{"formula": "melt-quenched amorphous Si0.42Sr0.32La0.26O1.147N0.269", "xc": "ML-r²SCAN", "remark": "a learned potential made the glass", "estimated E_gap (incl. tail states) [eV]": 3.15}
{"formula": "HfTb2B", "sg": "R-3m", "case": "(10-11) surface", "xc": "ML-r²SCAN", "surface energy [J/m2]": 1.19}
{"formula": "CaRh", "sg": "Pm-3m, cubic", "xc": "ML-r²SCAN+rVV10", "modulus of elasticity in shear [GPa]": 32.8}
{"formula": "FrP2IO8", "sg": "Pmmm", "xc": "ML-r²SCAN", "heat of formation [eV/atom]": -1.71}